Cd4In6Lu2O15S is known to have a room-temperature ML-estimated Debye θ of 362 kelvin.
Ca2PdSi3 is known to have a room-temperature ML-estimated Debye θ of 423 kelvin.
SrCu2As0.06Ge0.94Se4 is known to have a room-temperature ML-estimated Debye θ of 224 kelvin.
GaSn2Al5 is known to have a room-temperature ML-estimated Debye θ of 211 kelvin.
Co1.46Cr0.54FeGe is known to have a room-temperature ML-estimated Debye θ of 417 kelvin.
TiMnNbCr4N5 is known to have a room-temperature ML-estimated Debye θ of 646 kelvin.